glassy Hf0.46Ta0.42La0.12O2.15; ML-r2SCAN+rVV10 (remark: a learned potential made the glass); density 8.4 g/cm³
MgGa2Ta2O9 (space group Cmc21), (110) surface; an ML model of the study of adsorption in HSE06+D4 (starting from r2SCAN's structures); ΔE_ads of H (HSE06-D4) 0.6 eV
SbPd3 (space group Pm-3m), migration of the Pd vacancy, path: the easiest; ML-r2SCAN on a learned potential's paths; migration barrier 0.7 eV
Mn(H2PO4)2 (space group C2/c), (11-1) surface plane; ML-r2SCAN+U; surface energy 0.4 J m⁻²
NiZr2Te4 (space group Cm); ML-r2SCAN+rVV10; estimated band gap 0.0 eV
SrCa2N2 (space group P63/m); ML-r2SCAN; static dielectric constant κ 17
InTiO3 (space group P2/m), at a temperature of 300 K; ML-r2SCAN+U; κ_lat without phonon-isotope scattering 7 W/mK
Ba2ScAg3Bi4 (space group P-4m2), (001) surface plane; ML-RPBE; RPBE adsorption energy of H 0.1 eV
1L WSSe (S side down) on a VTe2 electrode; ML-r2SCAN+rVV10 with HSE06 band edges (remark: this method failed a lab check); n-type Schottky barrier 0.8 eV
Li2Sr2ZrS5 (space group C2/m); ML-r2SCAN; modulus of elasticity in shear 30 GPa
ZnV2O6(001) deposited on AlN(10-10); ML-r2SCAN+rVV10 with HSE06 band edges; valence band offset of ZnV2O6 with respect to AlN -1.2 eV
Pnma Ca2Ge(100) on C2/c Bi2Se3O10(100); ML-r2SCAN+rVV10 with HSE06 band edges; valence band offset of Ca2Ge with respect to Bi2Se3O10 3.8 eV